amorphous Si0.8Zr0.12Al0.08O1.96
functional: ML-DFT-r2SCAN
remark: a learned potential made the glass
DC dielectric constant: 4.88

β-Al0.5In0.5GaO3/β-Ga2O3 heterostructure, pseudomorphic on β-Al0.25Ga1.75O3(001)
functional: an ML model of a dielectric-dependent hybrid+SOC
remark: this method failed a lab check
conduction band offset (β-Ga2O3 relative to β-Al0.5In0.5GaO3): 0.08 eV

Rb8MoAs14O4 (C2), (10-3) surface
functional: ML-r2SCAN+rVV10
ionization energy: 3.41 eV

cubic PbS(100)/tetragonal TaMoN(001) junction
functional: ML-r2SCAN+rVV10
remark: this method failed a lab check
work of separation per unit area: 1.14 J m⁻²

Cs2NaErCl6 (Fm-3m), Ce on Na's site
functional: ML-DFT-HSE06
remark: further charges may be stable; 4f levels left out
(0/1−) CTL above the VBM: 6.60 eV

ordered Zn0.5Cd0.5O (I-42d, #122), Va_O^{×} defect, O-rich conditions
functional: ML-DFT-r2SCAN
defect formation enthalpy ΔHf: 2.95 eV

molybdenum ditelluride (P63/mmc, #194), Va_Te defect
functional: ML-DD-RSH-CAM
remark: further charges may be stable
(0/1−) CTL above the VBM: 0.76 eV

Cs2SrSiSe4 (110) surface (I-42m, #121)
functional: ML-r2SCAN+rVV10
surface energy: 0.32 J m⁻²